Predictions of a model fitted to DFT for materials that may not exist (not first-principles results).

Task: estimate the ML-r²SCAN result for tetragonal Cd2Ge3Se8 in P-4, tetragonal.
Answer: K0 26.8 GPa

Task: estimate the ML-r²SCAN result for Pd3Sn deposited on InAlAs2(001).
Answer: interface energy per unit area 0.58 J m-2

Task: estimate the ML-r2SCAN+rVV10 result for SiO2-HfO2 glass (molar ratio 51:49) (remark: a learned potential made the glass).
Answer: mass density 5.47 g/cm^3

Q: What does ML-r²SCAN give for orthorhombic LaSc4Te6 in Cmcm, orthorhombic?
A: The plasma energy is 2.24 eV.

Q: What does ML-r2SCAN with hybrid band edges give for 4H-SiC with an a-B0.5Ti0.5O1.07N0.46 overlayer (remark: a learned potential made the glass; this method failed a lab check)?
A: The CBO (B0.5Ti0.5O1.07N0.46 − 4H-SiC) is -0.03 eV.

Q: What does ML-r2SCAN+rVV10 with HSE06 band edges give for orthorhombic Ti3B4(001) on a trigonal MgO2H2(0001) substrate (remark: this method failed a lab check)?
A: The n-type Schottky barrier is 0.93 eV.

Q: What does ML-r²SCAN give for monoclinic Ga4SbAsP2 in Pc, monoclinic (remark: without LO-TO splitting)?
A: The highest Γ-point phonon frequency is 355 cm⁻¹.

Task: estimate the ML-r²SCAN result for InNbO in P1.
Answer: estimated band gap 0.00 eV

Q: What does ML-r²SCAN give for orthorhombic Zr2Co6Rh in Cmce, orthorhombic?
A: The average linear thermal expansion coefficient at 300 K is 9.8 10⁻⁶/K.

Q: What does ML-r²SCAN give for glassy Fe52Mo24B17Ge7 (remark: a learned potential made the glass)?
A: The mass density is 8.17 g/cm^3.

Task: estimate the ML-r2SCAN+rVV10 result for P63/mcm Ti5Si3(10-11) on I-4 Ti3Ge(110) (remark: this method failed a lab check).
Answer: work of separation 3.77 J m-2

Task: estimate the ML-r²SCAN result for Au deposited on GaAs(100).
Answer: interface energy per unit area 0.59 J m-2